In place of calculations or measurements, all entries below give a machine-learned model's estimate of what the named method would yield. Some random noise has been added.

The ML-HSE06 association energy (energy released on pairing) for neutral pair from neutral constituents for Bi on N's site next to Ca on B's site in h-BN (P63/mmc) is about 4.1 eV.
The short answer is that the ML-HSE06 binding energy E$_{b}$ for neutral defects (isolated defects minus complex) for a complex of an Y-on-La substitution and Fe in an interstitial position (Y$_{\mathrm{La}}$–Fe$_{\mathrm{i}}$) in hexagonal La$_{2}$O$_{3}$ is about 1.1 eV.
The ML-r2SCAN+rVV10 prediction for the relaxed separation work (lower of the values for leaving the impurity on the film or on the substrate) of the Sn(100)/TaSi$_{2}$(10$\bar{1}$1) interface after the addition of a sheet density of 1.1e15 Ti atoms per cm² (remark: this method has passed no lab check, and failed one on pairs that react) is 3.3 J m⁻².
The binding energy E<sub>b</sub> (> 0 is attractive) for neutral pair from neutral constituents that ML-HSE06 assigns to a complex of the Fe interstitial and a substitutional Ni impurity at the Si site (Fe<sub>i</sub>–Ni<sub>Si</sub>) in zinc-blende SiGe (F-43m, ordered alloy) is about 1.64 eV.
The ML-HSE06 data give the cumulative binding energy for a vacancy decorated with two Zn and one Be on adjacent substitutional sites in silicon-I (remark: all defects neutral) as about 5.3 eV.
